Estimates from a network trained on simulations for possibly hypothetical materials (not calculations)

ML-r2SCAN+U gives KMgMnF6 (space group Cccm) an incompressibility of 57 GPa. ML-GGA-PBEsol gives NbMnB4 (space group R3) an incompressibility of 286 GPa.